Estimated by a model fitted to DFT

Im-3m Mo(100) on Pm-3m ThTe(110) was studied in ML-estimated r2SCAN+rVV10, where its work of separation equals 3.06 J/m².
Within ML-estimated r2SCAN+rVV10, the Nb2AlC(10-10)/PbBr2(100) interface (remark: this method failed a lab check: work of separation) is found to have a work of separation of 0.85 J/m².
Within ML-estimated r2SCAN+rVV10, the Ti2N(110)/BaPd(010) interface is found to have a work of separation of 1.64 J/m².
Im-3m W(111) on I4/mcm Ta2Si(101) was studied in ML-estimated r2SCAN+rVV10, where its work of separation equals 5.14 J/m².
Pm-3n Nb3Te(111) on Im-3m Ta(111) was studied in ML-estimated r2SCAN+rVV10, where its work of separation equals 4.35 J/m².
the Ta3B2(110)/Ba3TiS5(001) interface was studied in ML-estimated r2SCAN+rVV10 (remark: this method failed a lab check: work of separation), where its work of separation equals 1.45 J/m².
the body-centered cubic W(110)/HfIr3(100) interface was studied in ML-estimated r2SCAN+rVV10, where its work of separation equals 6.36 J/m².
Within ML-estimated r2SCAN+rVV10, the Ta2O5(110)/Cu3PSe4(010) interface is found to have a work of separation of 0.46 J/m².
the Cr2AlC(0001)/LaSn3(100) interface was studied in ML-estimated r2SCAN+rVV10, where its work of separation equals 3.39 J/m².
Within ML-estimated r2SCAN+rVV10, Imma BaAg2(112) on P-3m1 SnS2(0001) (remark: this method failed a lab check: work of separation) is found to have a work of separation of 1.08 J/m².
the NiS(11-20)/Ti3AlC2(0001) interface was studied in ML-estimated r2SCAN+rVV10, where its work of separation equals 4.08 J/m².
Within ML-estimated r2SCAN+rVV10, the t-HfO2(100)/rhombohedral Ga2O3(01-12) interface is found to have a work of separation of 2.15 J/m².
Within ML-estimated r2SCAN+rVV10, the CoB(210)/Ni3Sn4(001) interface is found to have a work of separation of 2.74 J/m².
P6/mmm TaB2(10-11) on Pm-3m ErMg(110) was studied in ML-estimated r2SCAN+rVV10, where its work of separation equals 2.94 J/m².
the CuS2(110)/Hf5Ge3(10-10) interface was studied in ML-estimated r2SCAN+rVV10, where its work of separation equals 4.51 J/m².
Pm-3m NbRh3(100) on P4/nmm Bi2OS2(001) was studied in ML-estimated r2SCAN+rVV10 (remark: this method failed a lab check: work of separation), where its work of separation equals 2.53 J/m².